Estimated by a model fitted to DFT

When hexagonal Hf(0001) grown on orthorhombic perovskite SrRuO3(100) is calculated with ML-r²SCAN+rVV10, the work of separation is 4.61 J/m².

We ran ML-r²SCAN+rVV10 on tetragonal Ti2N(111) grown on tetragonal Ti5Se4(110) and found that its work of separation is 2.07 J/m².

We ran ML-r²SCAN+rVV10 on cubic Ir(110) grown on tetragonal CuAlS2(101) (remark: this method failed a lab check: work of separation) and found that its work of separation is 2.12 J/m².

We ran ML-r²SCAN+rVV10 on tetragonal Co2B(101) grown on orthorhombic SrSn(001) and found that its work of separation is 2.06 J/m².

When cubic YMg(100) grown on face-centered cubic Ag(100) is calculated with ML-r²SCAN+rVV10, the work of separation is 2.12 J/m².

When orthorhombic PtGeSe(100) grown on rock-salt MgO(100) is calculated with ML-r²SCAN+rVV10, the work of separation is 0.58 J/m².

When rhombohedral Ni3C(10-14) grown on cubic ZrMo2(111) is calculated with ML-r²SCAN+rVV10, the work of separation is 5 J/m².

We ran ML-r²SCAN+rVV10 on P63/mmc Zr(0001) on R-3m YOF(0001) (remark: this method failed a lab check: work of separation) and found that its work of separation is 0.78 J/m².

When rhombohedral RbErO2(0001) grown on cubic InAs(111)A is calculated with ML-r²SCAN+rVV10, the work of separation is 0.29 J/m².

When α-Ta(110) grown on orthorhombic Nb2C(100) is calculated with ML-r²SCAN+rVV10, the work of separation is 3.84 J/m².

We ran ML-r²SCAN+rVV10 on hexagonal Hf(0001) grown on trigonal SiO2(01-11) (remark: this method failed a lab check: work of separation) and found that its work of separation is 2.73 J/m².

We ran ML-r²SCAN+rVV10 on chalcopyrite ZnSnSb2(101) grown on orthorhombic PtO2(100) and found that its work of separation is 2.28 J/m².

When orthorhombic ZrSi(010) grown on cubic CsPbF3(100) is calculated with ML-r²SCAN+rVV10 (remark: this method failed a lab check: work of separation), the work of separation is 0.71 J/m².

We ran ML-r²SCAN+rVV10 on hexagonal NdGa2(0001) grown on CrB-type NiB(010) and found that its work of separation is 2.96 J/m².

We ran ML-r²SCAN+rVV10 on monoclinic Ta2Se3(10-1) grown on cubic KBr(100) (remark: this method failed a lab check: work of separation) and found that its work of separation is 0.3 J/m².

We ran ML-r²SCAN+rVV10 on monoclinic ZrTe3(001) grown on hexagonal Tc(0001) and found that its work of separation is 1.84 J/m².

We ran ML-r²SCAN+rVV10 on tetragonal Fe2B(001) grown on rhombohedral GeSb2Te4(0001) (remark: this method failed a lab check: work of separation) and found that its work of separation is 2.03 J/m².

When tetragonal Ca4As2O(001) grown on tetragonal Si3Ge(110) [diamond structure (100)] is calculated with ML-r²SCAN+rVV10, the work of separation is 1.05 J/m².

We ran ML-r²SCAN+rVV10 on hexagonal SrAs(10-10) grown on hexagonal LaSeF(10-10) and found that its work of separation is 1.06 J/m².

We ran ML-r²SCAN+rVV10 on tetragonal FePt(101) grown on zircon-type TbVO4(100) (remark: this method failed a lab check: work of separation) and found that its work of separation is 1.14 J/m².

When hexagonal Nb3S4(11-20) grown on hexagonal Zr(0001) is calculated with ML-r²SCAN+rVV10, the work of separation is 2.78 J/m².

We ran ML-r²SCAN+rVV10 on rhombohedral SmSI(0001) grown on orthorhombic Ag3AsS4(010) and found that its work of separation is 0.22 J/m².

We ran ML-r²SCAN+rVV10 on Ce(111)/corundum-type Al2O3(0001) (remark: this method failed a lab check: a work of adhesion's change between two substrates) and found that its work of separation is 1.98 J/m².

When C2/m CuAl(11-2) on Pnma IrSi(101) is calculated with ML-r²SCAN+rVV10, the work of separation is 3.08 J/m².